## rhombohedral CaSn2Sb2 in #166
ML-r2SCAN+rVV10 results
shear elastic modulus: 28 GPa

## β-In0.25Ga1.75O3/β-Al0.75In0.5Ga0.75O3 on a (001) β-AlGaO3 substrate
an ML model of a dielectric-dependent hybrid + SOC results
remark: this method failed a lab check
valence band discontinuity ΔE_v (positive if higher in β-In0.25Ga1.75O3): -0.1 eV

## cubic Fr2NaTlF6 in #225
ML-r2SCAN results
m_h: 7 mₑ

## orthorhombic NiMg5 in #65
ML-r2SCAN results
bulk elastic modulus: 51 GPa

## C11H15N3OS in P-1
ML-r2SCAN+rVV10 results
predicted E_g: 3.1 eV

## Ti26C35 in C2/m, (001) surface
ML-r2SCAN results
WF: 5.0 eV

## hexagonal YbLa2P2 in #194, La interstitial migration, path: the easiest
ML-r2SCAN+rVV10 on a learned potential's paths results
migration barrier: 1.0 eV

## P6_3/mmc Pt2Si3(0001)/P-3m1 TiS2(0001) interface
ML-r2SCAN+rVV10 results
remark: this method failed a lab check
work of interfacial separation: 1.2 J/m²

## Pb3IrTi2O9 in Cm
ML-HSE06 results
high-frequency dielectric constant: 7.0

## LaAl0.75Sc0.25O3/KTa0.75Nb0.25O3 on a (001) BaTiO3 substrate
an ML model of a dielectric-dependent hybrid + SOC results
remark: this method failed a lab check
valence band discontinuity ΔE_v (positive if higher in LaAl0.75Sc0.25O3): 0.1 eV

## trigonal Ca2Bi2Te5 (0001) in #164
ML-r2SCAN+rVV10 results
surface energy γ: 0.1 J/m²

## Rh(001)/Al-ended aluminium diboride-type AlB2(10−14) interface
ML-r2SCAN+rVV10 results
remark: this method failed a lab check
work of separation (WoS): 4.6 J/m²

## cubic ordered Mg0.25Cd0.75Ag (110) in #229
ML-r2SCAN results
surface energy γ: 0.8 J/m²

## rhombohedral Ba2IrGa (0001) in #160
ML-RPBE results
E_ads(N) from RPBE: 0.0 eV

## melt-quenched amorphous 55.7SiO2–30.7MgO–13.6Ta2O5 (mol%)
ML-r2SCAN results
remark: a learned potential made the glass
ΔE_form: -2.9 eV/atom

## amorphous Si46Ta28Sc26 oxynitride with 39% N
ML-HSE06 results
remark: a learned potential made the glass
predicted E_gap (incl. tail states): 3.6 eV